Machine-learning estimates, not calculations

Q: What does ML-estimated r2SCAN give for Au(N) diffusing via V(N) in rock-salt TiN?
A: The hopping barrier for long-range diffusion is 3.6 eV.

Task: estimate the ML-HSE06 result for the Sn_Ga-Na_i complex in zinc-blende GaAs.
Answer: charge-conserving binding energy for Sn_Ga(+1) + Na_i(+1) → Sn_Ga–Na_i(+2) -0.31 eV

Q: What does surrogate HSE06 give for a hydrogen interstitial next to an extra, interstitial lanthanum atom in hexagonal La2O3?
A: The reaction energy gain for H_i(-1) + La_i(+3) → H_i–La_i(+2) is 0.96 eV.

Q: What does ML-predicted HSE06 give for the Li_Al-Se_O complex in corundum (Al2O3) (remark: shallow levels aren't counted)?
A: The (+4/+3) level measured from the valence band maximum is 0.7 eV.

Q: What does surrogate HSE06 give for S on O's site next to interstitial Co in β-Ga2O3?
A: The binding energy (positive if they attract) (S_O(+2) + Co_i(+2) → S_O–Co_i(+4)) is -1 eV.

Task: estimate the ML-estimated HSE06 result for P on the C sublattice with the C monovacancy as its nearest neighbour in 4H-SiC (P63mc).
Answer: binding energy (positive if they attract) (between neutral defects) 1.81 eV

Task: estimate the surrogate HSE06 result for the nearest-neighbour configuration of Be at a site normally held by Ti and Na occupying one Ti site in anatase TiO2.
Answer: fixed-charge binding energy for Be_Ti(-2) + Na_Ti(-3) → Be_Ti–Na_Ti(-5) -0.28 eV

Task: estimate the ML-estimated r2SCAN result for vanadium diffusing interstitially in cadmium(II) telluride (+1 charge state).
Answer: migration barrier 0.71 eV

Task: estimate the ML-predicted HSE06 result for a complex of Sc at a site normally held by Al and Mg on the Al sublattice at nearest-neighbour separation in wurtzite AlN (remark: shallow levels aren't counted).
Answer: ε(0/-1) − E_V 0.72 eV

Task: estimate the estimated r2SCAN result for interstitial phosphorus diffusion in HfSiO4 (I41/amd) (zircon-type, charge +3).
Answer: hopping barrier for long-range diffusion 1.86 eV

Q: What does ML-HSE06 give for C on Ge's site next to Mn on Ge's site in rutile GeO2 (P42/mnm)?
A: The binding energy (positive if they attract) (Fermi level at mid-gap) is 0.46 eV.

Q: What does surrogate HSE06 give for the nearest-neighbour configuration of substitutional Zr on the In site and interstitial Cr in bixbyite In2O3?
A: The binding energy of the neutral pair is 0.13 eV.

Q: What does ML-HSE06 give for a complex of Ag at a Si site and Ge at a Si site in diamond cubic Si (Fd-3m)?
A: The energy released by the reaction Ag_Si(+1) + Ge_Si(0) → Ag_Si–Ge_Si(+1) is 0.14 eV.

Task: estimate the ML-estimated HSE06 result for the Ga_N-Zn_Si pair in β-Si3N4 (P63/m).
Answer: binding energy for all-neutral constituents 4.53 eV

Q: What does surrogate HSE06 give for K in place of one Zr atom paired with an Y_Zr substitution in ZrSiO4 (I41/amd) (remark: shallow levels aren't counted)?
A: The +1/0 ionization level above the VBM is 0.34 eV.

Task: estimate the ML-HSE06 result for the Fe_Ga substitutional defect immediately neighbouring one Ga atom in an interstitial position in hexagonal GaN (remark: shallow levels aren't counted).
Answer: +3/+2 charge-state transition energy above the VBM 0.6 eV